Task: estimate the ML-r2SCAN with HSE06 band edges result for interstitial Cu (Cuᵢ) in KNaCuAsS₄ (Iba2, No. 45) (remark: further charges may be stable).
Answer: trap level E_t − E_v (0/+1) 1.55 eV

Q: What does ML-r²SCAN give for Zr2AgB3 (R-3m)?
A: The ΔE_f is -0.72 eV/atom.

Task: estimate the ML-HSE06 result for SrMgMo6S8 (P1).
Answer: predicted E_g 1.94 eV

Task: estimate the ML-r²SCAN result for the Pt₃AsTe₅(101̄0) surface (P31m, No. 157).
Answer: work function 4.77 eV

Q: What does ML-r2SCAN+rVV10 give for the (110) surface of KHfNbO5 (P-1)?
A: The VBM depth below vacuum is 6.02 eV.

Task: estimate the ML-r2SCAN+rVV10 result for an I4/mmm Ba₂PbO₄(001)/Pm3̄m NbO(100) junction (remark: this method failed a lab check).
Answer: work of interfacial separation 3.56 J/m2

Q: What does ML-PBEsol give for SbRhAu (Cm, No. 8)?
A: The G-modulus is 36.4 GPa.

Q: What does ML-r²SCAN give for the (110) surface of TiCoNiZn (F-43m)?
A: The work function is 4.51 eV.

Task: estimate the ML-r²SCAN result for the Y₂CoTi₂N₅(010) surface (Cm, No. 8).
Answer: work function 2.95 eV

Q: What does ML-r2SCAN+rVV10 with HSE06 band edges give for a film of P6₃/mmc PtSb(101̄0) on P4/nmm ThOS(001), lattice match 2 (remark: this method failed a lab check)?
A: The electron injection barrier is -0.01 eV.

Q: What does ML-r²SCAN give for Au3Cu on BP(001)?
A: The interface energy E_int is 0.89 J/m2.

Q: What does ML-r2SCAN+rVV10 give for the SrCeCuSe₂S(001) surface (Cmcm, No. 63)?
A: The VBM depth below vacuum is 3.64 eV.

Q: What does ML-r²SCAN give for non-crystalline AlSiYOxNy (Al:Si:Y = 46:39:15, O:N = 75:25) (remark: a learned potential made the glass)?
A: The predicted energy gap including band tails is 3.54 eV.

Task: estimate the ML-r²SCAN result for the (10-10) surface of Nb2PbB (P63/mmc).
Answer: specific surface energy 1.70 J/m2

Task: estimate the ML-r²SCAN result for Bi₄Cu₄S₉ (Pnma, No. 62).
Answer: incompressibility 51.2 GPa

Task: estimate the ML-r2SCAN+rVV10 result for non-crystalline S₇₃Ta₂₇ (remark: a learned potential made the glass).
Answer: ΔE_f -0.85 eV/atom